Machine-learning estimates for known or invented materials (not calculations).

When glassy aluminum hafnium tantalum oxide (Hf/(Al+Hf+Ta) = 0.4, Ta/(Al+Hf+Ta) = 0.15) is calculated with ML-r²SCAN with HSE06's shift (remark: a learned potential made the glass; this method failed a lab check), the predicted optical band gap (Tauc) is 5.09 eV.
We ran ML-r²SCAN with HSE06's shift on amorphous Si57Sc36Mg7 oxide (remark: a learned potential made the glass; this method failed a lab check) and found that its predicted optical band gap (Tauc) is 6.08 eV.
We ran ML-r²SCAN with HSE06's shift on glassy hafnium yttrium magnesium oxide (Hf0.79Y0.15Mg0.06O1.865) (remark: a learned potential made the glass; this method failed a lab check) and found that its predicted optical band gap (Tauc) is 5.52 eV.
When glassy silicon lanthanum titanium oxide (La/(Si+La+Ti) = 0.23, Ti/(Si+La+Ti) = 0.11) is calculated with ML-r²SCAN with HSE06's shift (remark: a learned potential made the glass; this method failed a lab check), the predicted optical band gap (Tauc) is 4.77 eV.
When glassy hafnium silicon yttrium oxide (Si/(Hf+Si+Y) = 0.17, Y/(Hf+Si+Y) = 0.08) is calculated with ML-r²SCAN with HSE06's shift (remark: a learned potential made the glass; this method failed a lab check), the predicted optical band gap (Tauc) is 5.65 eV.
When glassy Se-Te-P (9 at.% Te and 4 at.% P, balance Se) is calculated with ML-r²SCAN with HSE06's shift (remark: a learned potential made the glass; this method failed a lab check), the predicted optical band gap (Tauc) is 1.24 eV.
We ran ML-r²SCAN with HSE06's shift on glassy HfTiAlON (25.7 at.% Hf, 6.2 at.% Ti, 2.4 at.% Al, 62.4 at.% O and 3.3 at.% N) (remark: a learned potential made the glass; this method failed a lab check) and found that its predicted optical band gap (Tauc) is 3.96 eV.
When glassy SiZnON (36.1 at.% Si, 4.9 at.% Zn, 22.4 at.% O and 36.5 at.% N) is calculated with ML-r²SCAN with HSE06's shift (remark: a learned potential made the glass; this method failed a lab check), the predicted optical band gap (Tauc) is 4.49 eV.
When amorphous Si64Ti19B11Al6 oxide is calculated with ML-r²SCAN with HSE06's shift (remark: a learned potential made the glass; this method failed a lab check), the predicted optical band gap (Tauc) is 4.83 eV.
When glassy tantalum germanium aluminum oxide (Ge/(Ta+Ge+Al) = 0.16, Al/(Ta+Ge+Al) = 0.12) is calculated with ML-r²SCAN with HSE06's shift (remark: a learned potential made the glass; this method failed a lab check), the predicted optical band gap (Tauc) is 4.81 eV.
We ran ML-r²SCAN with HSE06's shift on LaHfZrOxNy glass (La:Hf:Zr = 83:12:5, O:N = 49:51) (remark: a learned potential made the glass; this method failed a lab check) and found that its predicted optical band gap (Tauc) is 2.75 eV.
We ran ML-r²SCAN with HSE06's shift on glassy Se-Si-S-Te (27 at.% Si, 25 at.% S and 20 at.% Te, balance Se) (remark: a learned potential made the glass; this method failed a lab check) and found that its predicted optical band gap (Tauc) is 1.52 eV.
When glassy zirconium titanium aluminum oxide (Zr0.82Ti0.1Al0.08O1.96) is calculated with ML-r²SCAN with HSE06's shift (remark: a learned potential made the glass; this method failed a lab check), the predicted optical band gap (Tauc) is 4.56 eV.
When glassy aluminum zirconium barium silicon oxide (Zr/(Al+Zr+Ba+Si) = 0.32, Si/(Al+Zr+Ba+Si) = 0.12, Ba/(Al+Zr+Ba+Si) = 0.11) is calculated with ML-r²SCAN with HSE06's shift (remark: a learned potential made the glass; this method failed a lab check), the predicted optical band gap (Tauc) is 5.57 eV.
When glassy Ta-S-Te-Se (24 at.% S, 21 at.% Te and 7 at.% Se, balance Ta) is calculated with ML-r²SCAN with HSE06's shift (remark: a learned potential made the glass; this method failed a lab check), the predicted optical band gap (Tauc) is 2.10 eV.
When glassy Si-W-Se (35 at.% W and 23 at.% Se, balance Si) is calculated with ML-r²SCAN with HSE06's shift (remark: a learned potential made the glass; this method failed a lab check), the predicted optical band gap (Tauc) is 2.07 eV.
When amorphous S35Ag3Ge62 is calculated with ML-r²SCAN with HSE06's shift (remark: a learned potential made the glass; this method failed a lab check), the predicted optical band gap (Tauc) is 0.51 eV.
We ran ML-r²SCAN with HSE06's shift on glassy aluminum silicon titanium oxide (Si/(Al+Si+Ti) = 0.21, Ti/(Al+Si+Ti) = 0.09) (remark: a learned potential made the glass; this method failed a lab check) and found that its predicted optical band gap (Tauc) is 4.37 eV.
When amorphous Mg51Hf49 oxynitride with 22% N is calculated with ML-r²SCAN with HSE06's shift (remark: a learned potential made the glass; this method failed a lab check), the predicted optical band gap (Tauc) is 4.06 eV.
We ran ML-r²SCAN with HSE06's shift on glassy In-S (47 at.% S, balance In) (remark: a learned potential made the glass; this method failed a lab check) and found that its predicted optical band gap (Tauc) is 0.81 eV.
When glassy Ge-S-Te (42 at.% S and 9 at.% Te, balance Ge) is calculated with ML-r²SCAN with HSE06's shift (remark: a learned potential made the glass; this method failed a lab check), the predicted optical band gap (Tauc) is 0.79 eV.
When glassy S-Te-Ge (35 at.% Te and 6 at.% Ge, balance S) is calculated with ML-r²SCAN with HSE06's shift (remark: a learned potential made the glass; this method failed a lab check), the predicted optical band gap (Tauc) is 0.95 eV.
We ran ML-r²SCAN with HSE06's shift on amorphous Hf55Nb20La15Si10 oxide (remark: a learned potential made the glass; this method failed a lab check) and found that its predicted optical band gap (Tauc) is 4.55 eV.
When amorphous Co80Ta16Al4 oxide is calculated with ML-r²SCAN with HSE06's shift (remark: a learned potential made the glass; this method failed a lab check), the predicted optical band gap (Tauc) is 3.96 eV.